ML-r2SCAN meta-GGA predicts that trigonal LaAg3As2 [P-3m1] has a stiffness coefficient c13 of 54 GPa.
ML-r²SCAN+rVV10 gives triclinic Rb6Cs6I2Br3Cl3F4 [P-1] a formation energy per atom including spin-orbit coupling of -2.34 eV/atom.
ML-r2SCAN meta-GGA gives the (10-1) face of monoclinic Al3LaO6 [C2/c] an energy of occupied surface states above the valence band maximum of 0.369 eV.
ML-r2SCAN meta-GGA gives monoclinic ZrSc5As6 [C2/m] a phonon free energy at 200 K of 15.9 meV/atom.